Estimates, from a fitted model

Columns: ML-estimated lattice thermal conductivity [W/(m K)]; ML-estimated enthalpy of formation [eV/atom]; ML-estimated Debye temperature [K]
PtSeZr is 3.96 -1.14 265
SnAsTe3 is 0.59 -0.15 168
SbSe3Si is 1.36 -0.39 201
Ca2.8Y1.2Bi3 is 1.78 -1.01 202
Ba0.92Fe3.9V0.1Sn12.04 is 1.44 -0.14 249
CNbRu2 is 15.6 -0.32 489
Ni45Co5Mn47.27In2.73 is 11.4 -0.18 405
BaLi2Te2 is 2.12 -1.51 214
Ba0.92Sb12.04Mo0.1Fe3.9 is 1.83 -0.20 292
AlHg2S6 is 1.45 -0.48 204
Ag9As25Co2Si3 is 1.30 -0.07 261
OsS0.16Se1.84 is 11.1 -0.42 354
Se4Ta2V is 4.01 -0.91 249
Gd2GeI is 2.40 -1.23 195
Dy6NiSe2 is 2.97 -1.00 205
Ba5In2Sb6 is 0.72 -0.96 177